| Formula | Space group | System | Functional | Remark | Trap level Et − Ev (0/-) [eV] |
|---|---|---|---|---|---|
| Sr2InTaO6 | I4/m | N on O's site | ML-HSE06 | further charges may be stable | 1.93 |
| SrZn2SnSe4 | I222 | Tl on Sr's site | ML-HSE06 | further charges may be stable | 0.07 |
| Mg₈C₅N₁₀I | Imma, orthorhombic | v_C | ML-r²SCAN with HSE06 band edges | further charges may be stable | 2.26 |
| W₇MoSe₁₆ (tungsten molybdenum selenide) | P6̄m2, hexagonal | Cr_W | ML-r²SCAN+rVV10 with HSE06 band edges | further charges may be stable | 0.80 |
| BN | P6₃/mmc, hexagonal | C_N | ML-HSE06 | further charges may be stable | 2.34 |
| MgPtF₆ (magnesium platinum fluoride) | R3̄, rhombohedral | v_F | ML-DD-RSH-CAM | further charges may be stable | 6.84 |
| Mg₂P₂O₇ | C2/m, monoclinic | Li_Mg | ML-DD-RSH-CAM | further charges may be stable | 2.66 |
| Hf₂Zn₃Cd₃Te₃Se₅ | R3̄m, rhombohedral | Li_Zn | ML-r²SCAN+rVV10 with HSE06 band edges | further charges may be stable | 0.07 |